Properties predicted by machine learning for known or invented materials

| Crystal | Symmetry | Case | Method | Remark | Result |
|---|---|---|---|---|---|
| Fe2CoCu (211) surface | No. 225 | - | an ML model of the study of adsorption in HSE06 (starting from r2SCAN's structures) | - | ΔE_ads(CO) at the HSE06 level -1.7 eV |
| Ba2LaAg3O6 | No. 123 | O_i diffusion, path: the easiest | ML-r2SCAN on a learned potential's paths | - | migration energy 1.1 eV |
| vanadium in palladium at 700 K | - | - | ML-r2SCAN | - | segregation free energy at grain boundaries (ΔF_seg) -0.1 eV |
| amorphous Ta2O5-GeO2 (29.1 mol% GeO2, balance Ta2O5) | - | - | ML-r2SCAN+rVV10 | a learned potential made the glass | formation energy -2.8 eV per atom |